Properties predicted by machine learning for real and hypothetical materials (not simulated directly).

Ir3Al3Sb in R-3m, no. 166 by ML-r2SCAN -> energy of the lowest-lying plasmon 20.3 eV
MnPdPt in Pnma by ML-r2SCAN -> largest local moment 4.1 μ_B